# Neural-network predictions for materials that may not exist (not first-principles results)

compound; space group; method; density [g/cm³]
Sr5Bi4Al; P4/mmm; ML-r²SCAN; 5.88
Os3PtCu4; Pmmm; ML-r²SCAN; 16.1
S6Co2Cu; Immm; ML-r²SCAN; 4.50
PaFe2B4; Immm; ML-r²SCAN; 9.2
P3HN5; Pmm2; ML-rev-vdW-DF2; 2.82
UMg3Ir; P21/m; ML-r²SCAN; 7.77
VNb(PO4)3; R3c; ML-r²SCAN; 3.13
ScCu3Ir2; Cmcm; ML-r²SCAN; 12.4
TaVGe2; Cmmm; ML-r²SCAN; 9.9
CrSeCo; P63mc; ML-r²SCAN+rVV10; 6.48
In2Pd5Pt3; Amm2; ML-GGA-PBEsol; 14.4
Mo3Zn3N; Fd-3m; ML-r²SCAN; 9.3
Na3AsS3; P213; ML-r²SCAN+rVV10; 2.62
CrSiGePd4Au; Imm2; ML-r²SCAN; 10.6
TiMo3B4; Amm2; ML-r²SCAN; 7.68
WSeSn; Cmcm; ML-r²SCAN; 9.4
Sn2TeS; R-3m; ML-r²SCAN+rVV10; 5.95
Cu8Ni2Si; C2/m; ML-r²SCAN; 8.76
KInO2; P-4m2; ML-r²SCAN+rVV10; 4.43
Y2Ni4GaGe3; P4mm; ML-r²SCAN+rVV10; 7.37
Ag2BaSiSe4; I-4; ML-HSE; 5.36
ZrIr; Pnma; ML-r²SCAN; 12.8
Li5IrO6; C2/m; ML-r²SCAN; 5.16
Ti6CuTe2; F-43m; ML-r²SCAN; 6.36